amorphous SiO2/HfO2 with an oxide layer of 75% Ce and 25% Ti by ML-r2SCAN meta-GGA (remark: a learned potential made the glass; this method failed a lab check; the HfO2 is largely crystalline) → threshold shift -0.449 V
TbO_x-inserted amorphous SiO2/HfO2 by ML-r2SCAN meta-GGA (remark: a learned potential made the glass; this method failed a lab check; the HfO2 is largely crystalline) → threshold shift -0.410 V
amorphous SiO2/HfO2 with an oxide layer of 75% C and 25% La by ML-r2SCAN meta-GGA (remark: a learned potential made the glass; this method failed a lab check; the HfO2 is largely crystalline) → threshold shift -0.660 V
a-SiO2/a-HfO2 interface with Li–La oxide interlayer (cation ratio 75:25) by ML-r2SCAN meta-GGA (remark: a learned potential made the glass; this method failed a lab check; the HfO2 is largely crystalline) → threshold shift -0.836 V
a-SiO2/a-HfO2 interface with Ac–Hg oxide interlayer (cation ratio 50:50) by ML-r2SCAN meta-GGA (remark: a learned potential made the glass; this method failed a lab check; the HfO2 is largely crystalline) → threshold shift -0.789 V
amorphous SiO2/HfO2 interface with 3.6×10¹⁴ tantalum atoms per cm² added as an oxide layer by ML-r2SCAN meta-GGA (remark: a learned potential made the glass; this method failed a lab check; the HfO2 is largely crystalline) → threshold shift -0.220 V
a-SiO2/a-HfO2 interface with Gd–Zr oxide interlayer (cation ratio 75:25) by ML-r2SCAN meta-GGA (remark: a learned potential made the glass; this method failed a lab check; the HfO2 is largely crystalline) → threshold shift -0.352 V
amorphous SiO2/HfO2 with an oxide layer of 50% Po and 50% Ho by ML-r2SCAN meta-GGA (remark: a learned potential made the glass; this method failed a lab check; the HfO2 is largely crystalline) → threshold shift -0.725 V
amorphous SiO2/HfO2 with an oxide layer of 50% Pm and 50% Sc, at 3.6×10¹⁴ cations/cm² by ML-r2SCAN meta-GGA (remark: a learned potential made the glass; this method failed a lab check; the HfO2 is largely crystalline) → threshold shift -0.362 V
amorphous SiO2/HfO2 with an oxide layer of Tl by ML-r2SCAN meta-GGA (remark: a learned potential made the glass; this method failed a lab check; the HfO2 is largely crystalline) → threshold shift -1.157 V
a-SiO2/a-HfO2 interface with Be–Nb oxide interlayer (cation ratio 75:25) by ML-r2SCAN meta-GGA (remark: a learned potential made the glass; this method failed a lab check; the HfO2 is largely crystalline) → threshold shift 0.086 V
BeO_x-inserted amorphous SiO2/HfO2 by ML-r2SCAN meta-GGA (remark: a learned potential made the glass; this method failed a lab check; the HfO2 is largely crystalline) → threshold shift 0.054 V